- LaPdSb (I4_1md): ML-r²SCAN+rVV10 resistivity × MFP along the best axis 61.4 ×10⁻¹⁶ Ω m²
- NiTi2MgC (Imm2): ML-r2SCAN meta-GGA universal anisotropy 0.59